Estimates, from a fitted model

For each compound: ML-estimated linear thermal expansion coefficient [×10⁻⁶ K⁻¹]; ML-estimated melting point [K]; ML-estimated volume per atom [Å³]; ML-estimated thermal conductivity κ [W/(m K)]
BeLa3LiO6 = 13, 1900, 12.9, 2.01
LaMg0.03Cr0.97O3 = 9, 2700, 11.7, 4.85
Zn3Sc2As4 = 12, 1500, 20, 3.12
Sr2NiN2 = 17, 1600, 18.4, 3.83
RhSn4 = 15, 970, 23, 16.7
Lu2As3Cl15 = 29, 470, 29, 0.78
CuZnSiO4 = 5.4, 1500, 11.4, 3.98
Mn2La2O5 = 13, 2000, 13.6, 2.88